{"formula": "Li₃TlTiS₄", "sg": "P-43m", "xc": "ML-r2SCAN+rVV10", "heat of formation [eV per atom]": -1.32}
{"formula": "KVTeO₆", "sg": "R3m", "xc": "ML-r2SCAN+rVV10", "heat of formation [eV per atom]": -1.88}
{"formula": "Ba₂SrHf₄In₅Mo", "sg": "Pmm2", "xc": "ML-r2SCAN", "heat of formation [eV per atom]": -0.27}
{"formula": "SrPt₃O₆", "sg": "Cmmm", "xc": "ML-r2SCANh", "heat of formation [eV per atom]": -1.17}
{"formula": "Sc2Ge2NF13", "sg": "P-1", "xc": "ML-r2SCAN+rVV10", "heat of formation [eV per atom]": -3.10}
{"formula": "Ca4Mg3TiCrCd3", "sg": "R3m", "xc": "ML-r2SCAN", "heat of formation [eV per atom]": -0.09}
{"formula": "TiV₄W₅", "sg": "P4/mmm", "xc": "ML-r2SCAN", "heat of formation [eV per atom]": -0.03}
{"formula": "PtNi₂Al", "sg": "Cmcm", "xc": "ML-r2SCAN", "heat of formation [eV per atom]": -0.54}